Estimates, from a fitted model

# ML-estimated bandgap [eV]; ML-estimated energy of formation [eV/atom]; ML-estimated total thermal conductivity [W/m·K]
Na$_{0.1}$Li$_{0.9}$FeW$_{2}$O$_{8}$ (P2/c, monoclinic): 2.29 -2.16 3.1
Ba$_{2}$Mo$_{2}$SiO$_{10}$: 3.71 -2.72 2.3
In$_{3}$AsSe$_{3}$: 1.25 -0.57 1.5
PrGe2CoO7: 2.79 -2.28 2.5
TlH$_{2}$(IO$_{3}$)$_{3}$: 3.76 -0.55 0.74
CrP$_{0.6}$As$_{0.4}$Se$_{3}$: 0.95 -0.44 2.5
Cs$_{5}$Hg$_{2}$Cl$_{9}$: 4.13 -1.75 0.48
Bi$_{2}$Zr$_{2}$S$_{2}$O$_{5}$: 1.86 -2.22 1.7